Estimates, from a fitted model

For each compound: ML-estimated Debye temperature [kelvins]; ML-estimated atomic volume [Å³]; ML-estimated bulk modulus [gigapascals]; ML-estimated energy of formation [eV per atom]; ML-estimated maximum zone-centre phonon frequency [THz]
PrAu4Si2: 216, 18.38, 121, -0.50, 9.46
SmHo2Al3Ir5: 253, 17.69, 158, -0.90, 10.6
MoV: 404, 14.55, 218, -0.12, 8.62
BaCu2SnS2Te2: 216, 26.7, 44.3, -0.78, 9.72
YTeRu: 234, 22.2, 97, -0.84, 7.06
CaZnMg: 307, 24.8, 37.1, -0.20, 7.47
YbPt4Tl (F-43m): 206, 17.76, 181, -0.65, 6.65
NbV3: 329, 14.93, 166, -0.07, 9.10